Machine-learning estimates for possibly hypothetical materials:

| Crystal | Symmetry | Theory | Remark | Result |
|---|---|---|---|---|
| strontium stannate/lanthanum scandate interface (substrate: Ba0.5Pb0.5Hf0.25Sn0.75O3(001)) | - | an ML model of a dielectric-dependent hybrid + SOC | this method failed a lab check | conduction band offset Ec(second layer) − Ec(first layer) 2.6 eV |
| Mg2HfIr3 | Cmmm | ML-DFT (r2SCAN) | - | G 95 GPa |
| Ba0.5Sr0.5Hf0.25Sn0.75O3/CaSnO3 on AgTa0.75Nb0.25O3(001) | - | an ML model of a dielectric-dependent hybrid + SOC | this method failed a lab check | conduction band offset Ec(second layer) − Ec(first layer) -0.4 eV |
| MgCdB4Sb7As | P2/c | ML-r2SCAN+rVV10 | - | direction-averaged coefficient of linear thermal expansion (CLTE) at 300 K 7 10⁻⁶/K |
| IrGe deposited on AlGaN2(10-10) | - | ML-DFT (r2SCAN) | - | energy per unit interface area 1.8 J m-2 |
| Sn8WO12(SO4)7 | C2 | ML-DFT (r2SCAN) | - | effective mass of holes 22 m₀ |
| La3Pd2Mg4 | C2/m | ML-DFT (r2SCAN) | - | G 16 GPa |
| silicon magnesium tantalum oxide glass (Si0.65Mg0.27Ta0.08O1.77) | - | ML-DFT (r2SCAN) | a learned potential made the glass | formation energy per atom -2.9 eV atom⁻¹ |
| monolayer MoSSe (S side down) on Cu3Au(111) | - | ML-r2SCAN+rVV10 | - | unrelaxed W_sep 0.8 J m-2 |
| tin zinc hafnium oxide glass (Sn0.73Zn0.18Hf0.09O1.82) | - | ML-r2SCAN+rVV10 | a learned potential made the glass | E 127 GPa |
| calcium titanate (100)/germanium(110) stack | - | ML-r2SCAN+rVV10 | this method failed a lab check | interfacial work of separation 1.1 J m-2 |
| Co2ScPrO6 | P2_1/c | ML-DFT (r2SCAN) | - | high-frequency dielectric constant 7.1 |